## Ga<sub>21</sub>Ge<sub>2</sub>C<sub>6</sub> (Fm-3m)
ML-GGA-PBEsol results
predicted energy band gap: 0.00 eV

## amorphous Ge49Si43La8 oxynitride with 77% N
ML-r²SCAN results
remark: a learned potential made the glass
ε(0): 11.5

## CrH2Ge4SbO4 (Cmce)
ML-r²SCAN+rVV10 results
electron band mass: 1.31 mₑ

## ordered Ga<sub>0.25</sub>Al<sub>0.75</sub>P (P-43m), nickel at the gallium position
ML-HSE results
remark: further charges may be stable
(0/−1) acceptor level above the valence band: 0.66 eV

## Ba2PdZn2P3 (P63/mmc)
ML-HSE results
predicted energy band gap: 0.00 eV

## Y<sub>2</sub>ZnBi<sub>4</sub> (P2<sub>1</sub>2<sub>1</sub>2<sub>1</sub>)
ML-r²SCAN+rVV10 results
bulk modulus: 56 GPa

## KZn(HfO3)F (Pc)
ML-HSE results
high-frequency dielectric constant ε<sub>∞</sub>: 3.02

## amorphous Si<sub>0.7</sub>Ta<sub>0.3</sub>O<sub>1.785</sub>N<sub>0.243</sub>
ML-HSE results
remark: a learned potential made the glass
predicted bandgap energy with band tails included: 3.89 eV

## SrDy<sub>2</sub>Zn<sub>18</sub>SiAu<sub>2</sub> (I4mm)
ML-r²SCAN results
plasma frequency: 4.07 eV

## Bi<sub>8</sub>As<sub>2</sub>Pd<sub>3</sub>Ru<sub>5</sub> (R3m)
ML-r²SCAN results
electron-phonon resistivity at 300 K: 77 uOhm cm

## NF<sub>3</sub>(100) surface (I23)
ML-r²SCAN+rVV10 results
specific surface energy: 0.06 J m-2

## In<sub>0.1875</sub>Al<sub>0.8125</sub>As<sub>0.1875</sub>Sb<sub>0.8125</sub>/gallium antimonide heterojunction, (110) orientation, at the in-plane lattice constant of GaSb
ML-HSE06 + SOC results
remark: this method failed a lab check
conduction-band offset (GaSb minus In<sub>0.1875</sub>Al<sub>0.8125</sub>As<sub>0.1875</sub>Sb<sub>0.8125</sub>): -0.41 eV

## SbN (P2<sub>1</sub>3), antisite nitrogen on the antimony sublattice
ML-r²SCAN with HSE06 band edges results
remark: further charges may be stable
(0/−1) acceptor level above the valence band: 1.64 eV

## LaSr<sub>2</sub>C<sub>4</sub>(001) surface (C2/m)
ML-r²SCAN+rVV10 results
specific surface energy: 0.61 J m-2

## amorphous Si<sub>0.68</sub>Ca<sub>0.32</sub>O<sub>1.417</sub>N<sub>0.175</sub>
ML-r²SCAN+rVV10 results
remark: a learned potential made the glass
ΔE<sub>f</sub>: -2.89 eV atom⁻¹

## Ca<sub>3</sub>Be<sub>3</sub>Al<sub>2</sub>Ga<sub>2</sub>N<sub>8</sub> (P1), vacant calcium site, in the growth that favours it most
ML-r²SCAN with HSE06 band edges results
remark: further charges may be stable
defect formation energy E^f for a mid-gap Fermi level: 1.31 eV

## amorphous Sb88Ta12 oxynitride with 44% N
ML-r²SCAN+rVV10 results
remark: a learned potential made the glass
Young's modulus: 66 GPa

## amorphous Sb<sub>23</sub>Ge<sub>12</sub>As<sub>18</sub>S<sub>47</sub>
an ML model of a learned potential results
density ρ: 3.87 g cm⁻³

## amorphous Sc<sub>32</sub>Zr<sub>7</sub>Se<sub>61</sub>
ML-r²SCAN results
remark: a learned potential made the glass
ε(0): 20.5

## Cs<sub>2</sub>Ba<sub>2</sub>(SO<sub>4</sub>)<sub>3</sub> (P2<sub>1</sub>3)
ML-HSE results
high-frequency dielectric constant ε<sub>∞</sub>: 2.44

## hexagonal tungsten mononitride (10-10) on top of triclinic In<sub>4</sub>Sn<sub>3</sub>O<sub>12</sub> (01-1)
ML-r²SCAN+rVV10 results
remark: this method failed a lab check
work of interfacial separation: 1.62 J m-2

## Na<sub>3</sub>MgRhO<sub>6</sub> (R3), Na_Mg + Mg_Na antisite pair, charge: 0
ML-r²SCAN results
energy required to interchange two atoms on nearby lattice sites: 0.53 eV

## Ba<sub>2</sub>Pd<sub>3</sub>PbS<sub>3</sub>(10-10) surface (P6<sub>3</sub>), from the bulk band edges
ML-r²SCAN+rVV10 results
ionisation energy: 3.60 eV

## AlGaAs<sub>2</sub> (110)/Yb<sub>3</sub>Ge<sub>5</sub> interface
ML-r²SCAN results
specific interface energy γ<sub>i</sub>: 0.09 J m-2